Estimates, from a fitted model

ML-estimated average volume per atom [Å^3]:
Na2Hg2PdF10 | 13.71
Na2Ge12S25 (space group C2/m) | 24.1
CaB2H12O4F6 (space group C2/c) | 9.27
As5BrCuH3N2O2 | 16.64
Ba2TbNbS6 | 24.8
Sr9Os5O5 | 24.0
C3H6P4O3 | 12.37
HfP2Cl4O9 | 17.67
K3Ge2Sb3O13 (space group P-62m) | 14.28
TlHo0.37Gd0.63S2 | 25.9
SrMnCr2O6 | 11.59
Mg2OsO6 | 10.64
Fe2Ag2Bi3I17 | 38.9
Ba10Cu5Bi10O29 | 17.10
RbAs2N7 | 16.24
Fe4GeTe4 | 21.0